Estimated by a model fitted to DFT

Crystal, Case, Theory, Remark, Result
monoclinic HfO2, first-neighbour pair formed by the Si-on-Hf substitution and the C-on-Hf substitution, surrogate HSE06, shallow levels aren't counted, "+2/+1 level, VBM-referenced 0.57 eV"
α-Al2O3, "extra, interstitial manganese atom next to an oxygen atom at an interstitial site", estimated HSE06, shallow levels aren't counted, ε(+3/+2) referenced to the valence band edge 1.63 eV
4H-SiC, one Se atom in place of a host C atom directly beside substitutional Sc on the Si site, ML-estimated HSE06, shallow levels aren't counted, energy of the 0/-1 transition above the valence band top 3.09 eV